Task: estimate the ML-DFT (r2SCAN) result for RbLiOsF6 in P312.
Answer: energy offset of the next same-spin conduction band 0.0 eV